{"formula": "Cr2ZrGe2", "sg": "I4/mmm, no. 139", "case": "Ge–Cr antisite pair, charge: 0", "xc": "ML-r2SCAN", "formation energy of a pair of neighbouring anti-site defects [eV]": 2.4}
{"formula": "Nb5Ge3", "sg": "I4/mcm", "case": "Nb and Ge on each other's sites, charge: 0", "xc": "ML-r2SCAN", "formation energy of a pair of neighbouring anti-site defects [eV]": 3.3}
{"formula": "L21 InAg2La", "case": "In–La antisite pair, charge: 0", "xc": "ML-r2SCAN", "formation energy of a pair of neighbouring anti-site defects [eV]": 1.5}
{"formula": "Rh3ScY2", "sg": "Cmmm, no. 65", "case": "Sc–Rh antisite pair, charge: 0", "xc": "ML-r2SCAN", "formation energy of a pair of neighbouring anti-site defects [eV]": 2.2}
{"formula": "In4Zn", "sg": "P4/nbm", "case": "Zn and In on each other's sites, charge: 0", "xc": "ML-r2SCAN", "formation energy of a pair of neighbouring anti-site defects [eV]": 0.3}
{"formula": "WSi", "sg": "Pmma", "case": "Si and W on each other's sites, charge: 0", "xc": "ML-r2SCAN", "formation energy of a pair of neighbouring anti-site defects [eV]": 4.0}
{"formula": "SnAl4O8", "sg": "C2/m, no. 12", "case": "Al–Sn antisite pair, charge: 0", "xc": "ML-r2SCAN", "formation energy of a pair of neighbouring anti-site defects [eV]": 0.6}
{"formula": "C6H3N3O2S", "sg": "Pnma, no. 62", "case": "H–N antisite pair, charge: 0", "xc": "ML-r2SCAN", "formation energy of a pair of neighbouring anti-site defects [eV]": 1.1}
{"formula": "GaAu6La2", "sg": "P-3m1, no. 164", "case": "Au–Ga antisite pair, charge: 0", "xc": "ML-r2SCAN", "formation energy of a pair of neighbouring anti-site defects [eV]": 0.1}
{"formula": "Ga9In5N14", "sg": "Cc, no. 9", "case": "In–N antisite pair, charge: 0", "xc": "ML-r²SCAN+rVV10", "formation energy of a pair of neighbouring anti-site defects [eV]": 8.3}
{"formula": "InAg2Tb2", "sg": "P4/mbm, no. 127", "case": "Ag–In antisite pair, charge: 0", "xc": "ML-r2SCAN", "formation energy of a pair of neighbouring anti-site defects [eV]": 0.8}
{"formula": "GaCuTi6", "sg": "Pmna, no. 53", "case": "Ga–Cu antisite pair, charge: 0", "xc": "ML-r2SCAN", "formation energy of a pair of neighbouring anti-site defects [eV]": 0.1}
{"formula": "NiCuY3S7", "sg": "P63, no. 173", "case": "Ni–Y antisite pair, charge: 0", "xc": "ML-r2SCAN", "formation energy of a pair of neighbouring anti-site defects [eV]": 2.4}
{"formula": "ScSb3Te6", "sg": "P-1", "case": "Te and Sc on each other's sites, charge: 0", "xc": "ML-r²SCAN+rVV10", "formation energy of a pair of neighbouring anti-site defects [eV]": 2.0}
{"formula": "Co3Nb", "sg": "Pm-3m, no. 221", "case": "Nb–Co antisite pair, charge: 0", "xc": "ML-r2SCAN", "formation energy of a pair of neighbouring anti-site defects [eV]": 2.0}
{"formula": "V15Nb6C17", "sg": "Pmmn, no. 59", "case": "Nb–C antisite pair, charge: 0", "xc": "ML-r2SCAN", "formation energy of a pair of neighbouring anti-site defects [eV]": 7.4}